Machine-learning estimates, not calculations

ML-HSE gives the complex formed by H at an interstitial site and N at an interstitial site in hafnium(IV) oxide (HfO2) [Pca2_1, #29] a pairing energy (neutral defects, positive means attraction) of 3.6 eV. ML-predicted HSE gives the complex formed by a Ca-on-Ga substitution and a La-on-In substitution in indium gallium zinc oxide (InGaZnO4) [P2/m, #10] (ordered alloy structure) (remark: shallow levels aren't counted) a (+/0) defect level above the top of the valence band of 0.27 eV. ML-estimated HSE predicts that Ag migration by the interstitial mechanism in Ge [Fd-3m] (diamond-cubic, charge +2) has a migration barrier of 0.51 eV. ML-estimated HSE predicts that the complex formed by a Ca-on-Al substitution and a Hf-on-Al substitution in aluminium arsenide (AlAs) has a pairing energy ((Ca_Al–Hf_Al) (q = 0) formed from Ca_Al (q = -1) + Hf_Al (q = +1), positive means attraction) of 0.41 eV. estimated HSE predicts that the complex formed by Fe at an interstitial site and Ni at an interstitial site in carbon (C) [Fd-3m, #227] (remark: shallow levels aren't counted) has a (+/0) defect level above the top of the valence band of 3.02 eV. surrogate HSE gives the complex formed by a Sn substitutional and vanadium at an interstitial site in elemental silicon (Si) a pairing energy ((Sn_Si–vanadium_i) (q = +2) formed from Sn_Si (q = 0) + vanadium_i (q = +2), positive means attraction) of 0.13 eV. estimated HSE predicts that K on Ga's site next to P on As's site in CuAu-I ordered InGaAs2 [P-4m2] (an ordered alloy) has a pairing energy (Fermi energy at mid-gap, positive means attraction) of 0.37 eV. ML-HSE predicts that the complex formed by a Ga-on-Si substitution and a Ge-on-Si substitution in beta-trisilicon tetranitride (remark: shallow levels aren't counted) has a (−/3−) defect level above the top of the valence band of 5.14 eV. ML-estimated HSE gives the complex formed by a Mg-on-Si substitution and a Re-on-Si substitution in α-quartz silicon(IV) oxide [P3_221, #154] (remark: shallow levels aren't counted) a (0/−) defect level above the top of the valence band of 3.39 eV. ML-predicted HSE gives the complex formed by a Ca-on-B substitution and a W-on-B substitution in h-boron nitride (remark: shallow levels aren't counted) a (0/−) defect level above the top of the valence band of 4.52 eV. surrogate r²SCAN predicts that P migration by the interstitial mechanism in Si2N2O [Cmc21] (orthorhombic, charge 0) has a migration barrier of 1.04 eV. estimated HSE predicts that the complex formed by a Br-on-O substitution and interstitial O in hafnium zirconate (HfZrO4) [Pc, #7] (ordered alloy structure) (remark: shallow levels aren't counted) has a (−/3−) defect level above the top of the valence band of 5.13 eV.